These calculated values have been blurred a little, so none is exact

{"formula": "4H-SiC", "case": "B_{Si}–V_{Si} complex", "xc": "approximate HSE06", "remark": "B_Si–v_Si(-4) may not be converged; B_Si–v_Si can rearrange into a lower defect", "Ec − ε(−4/−3) [eV]": 0.02}
{"formula": "monoclinic HfO2", "case": "C_{O}–Lu_{Hf} complex", "xc": "approximate HSE06", "remark": "the host may rearrange around C_O–Lu_Hf(+5); C_O–Lu_Hf(+5) may not be converged; the host may rearrange around C_O(+6); C_O(+6) may not be converged", "binding energy of the complex for C_{O}^•••••• + Lu_{Hf}′ ⇌ (C_{O}–Lu_{Hf})^••••• (energy released on pairing) [eV]": 1.3}